Estimates for ideal, clean interfaces

* Ta₃AlC₂(0001)/Fe₄N(111) junction: ML-estimated r2SCAN+rVV10 work of separation per unit area 5.3 J m⁻²
* YB₆(110)/Pt₂Si₃(101̄0) junction: ML-estimated r2SCAN+rVV10 work of separation per unit area 2.2 J m⁻²
* LuIr₂(111)/BaAgP(0001) junction: ML-estimated r2SCAN+rVV10 (remark: this method failed a lab check: work of separation) work of separation per unit area 1.3 J m⁻²
* cubic NbN(100)/Cs₂SnCl₆(100) junction: ML-estimated r2SCAN+rVV10 (remark: this method failed a lab check: work of separation) work of separation per unit area 0.4 J m⁻²